Wherever a method is named below, the value is a machine-learned estimate of what it would give, not a calculation or measurement. Some random noise has been added.

This section concerns Mo(110) on tetragonal zirconia-type HfO2(101) with 3.0 atoms of H per square nanometre between them (remark: this method failed a lab check: a work of adhesion's change between two substrates), whose relaxed work of adhesion in estimated r2SCAN+rVV10 is about 1.7 J/m2.
Using estimated r2SCAN, we find that the film-substrate work of separation (including relaxation, with the impurity remaining on the surface where it is more stable) for TiN(001) deposited over 5.1e14 H atoms per square centimetre on Y2O3(110) (bixbyite structure) (remark: not checked against measurements) is 0.9 J/m².
System: the In(101)/TaSi2(11-21) (C40 structure) boundary decorated with N at 2.6 atoms per nm² (remark: this method has passed no lab check, and failed one on pairs that react); functional: estimated r2SCAN+rVV10; relaxed film-substrate work of separation: 1.6 J/m².
The estimated r2SCAN value of the relaxed work of separation for the Ce(001)/anti-CdI2-type Ta2C(01-12) junction incorporating 4.4 atoms of C per square nanometre (remark: not checked against measurements) is 2.8 J/m².
For the Ag(111)/Ti-ended Mn5Si3-type Ti5Si3(10-11) stack with 9.0 atoms of Cr per square nanometre between the layers (remark: this method has passed no lab check, and failed one on pairs that react), the estimated r2SCAN+rVV10 relaxed interfacial work of separation is 2.52 J/m².
According to estimated r2SCAN, the relaxed separation energy per unit area for Ti-ended aluminium diboride-type TiB2(0001) covered first with Cl at a dose of 1.1e15 cm^-2 and then with Al(001) (remark: not checked against measurements) equals about 0.0 J/m².
We report the estimated r2SCAN+rVV10 work of separation for Al3Sc(111) on C40-type TaSi2(0001) with C at 0.17 monolayer coverage between them (remark: this method has passed no lab check, and failed one on pairs that react) as 3.1 J/m2.
Estimated relaxed work of separation (cost per unit area of detaching the film, with the impurity on the more favourable face) for polar orthorhombic hafnia-type ZrO2(110) covered first with 8.1e14 atoms/cm² of N and then with W(110) (remark: this method failed a lab check: a work of adhesion's change between two substrates) (estimated r2SCAN+rVV10): 1.5 J/m².
With exchange and correlation described by estimated r2SCAN, the impurity-modified work of separation for Ag(111) deposited over an amount of B equivalent to 0.88 ML on pseudobrookite-type Ta3N5(110) (remark: not checked against measurements) is 1.3 J/m².
In this work, the relaxed interfacial work of separation for an overlayer of W(110) on B-ended Mo2B(001) (CuAl2 structure) with 9.8e14 atoms/cm² of F at the buried interface (remark: not checked against measurements) at the estimated r2SCAN level is 0.07 J/m2.
Question: For Cu(111)/N-ended tungsten carbide-type TaN(10-12) with a sheet density of 5.8e14 F atoms per cm² between film and substrate (remark: this method has passed no lab check, and failed one on pairs that react), what is the film-substrate work of separation (including relaxation, with the impurity remaining on the surface where it is more stable) in estimated r2SCAN+rVV10? Answer: 0.41 J/m2.
Entry for Pt(111) deposited over 2.0e14 H atoms per square centimetre on ZnO(10-10) (wurtzite structure) (remark: not checked against measurements): estimated r2SCAN work of adhesion (energy per area to part the interface into relaxed surfaces, leaving the impurity where the energy is lower) = 1.21 J/m2.
For a system consisting of Hf-ended aluminium diboride-type HfB2(0001) covered first with 1.2e15 Al atoms per square centimetre and then with CuAu(101) (remark: not checked against measurements), the estimated r2SCAN relaxed work of separation (cost per unit area of detaching the film, with the impurity on the more favourable face) is 2.8 J/m2.
The relaxed separation work (lower of the values for leaving the impurity on the film or on the substrate) for the TiN(001)/Zr-ended ZrB2(0001) (aluminium diboride structure) interface after the addition of 1.3e15 atoms/cm² of S (remark: this method has passed no lab check, and failed one on pairs that react), according to estimated r2SCAN+rVV10, is 0.96 J/m².
Using estimated r2SCAN, we find that the work of separation for an overlayer of Ni(111) on tetragonal zirconia-type ZrO2(001) with 12.9 atoms of F per square nanometre at the buried interface (remark: not checked against measurements) is 0.4 J/m2.
